# ML estimates for known or invented materials (not calculations)

| formula | symmetry | functional | result |
|---|---|---|---|
| Sc4AsTe3 | I4/mmm, No. 139 | ML-r²SCAN+rVV10 | total DOS at the Fermi energy 0.54 per eV per atom |
| BiLa2O2 | Cmme, No. 67 | ML-DFT-r2SCAN | Poisson's ratio 0.30 |
| Os7IrO16 | Immm | ML-DFT-r2SCAN | phonon free energy at 200 K 70 meV atom⁻¹ |
| AgInSe2O8 | C2/m, No. 12 | ML-DFT-r2SCAN | c-axis hole effective mass 7 m_0 |